hexagonal SrV3B2Pd4Rh2 (P6_3mc, #186) / ML-DFT (r2SCAN) / elastic constant (C13) 103 GPa
tetragonal Ru3GaZr2 (P4/mmm, #123) / ML-DFT (r2SCAN) / elastic constant (C13) 121 GPa
tetragonal Mo8Se (I4/mmm, #139) / ML-DFT (r2SCAN) / elastic constant (C13) 157 GPa
monoclinic Ti2O2Br3 (Cc, #9) / ML-r2SCAN+U and HSE06 / elastic constant (C13) 12 GPa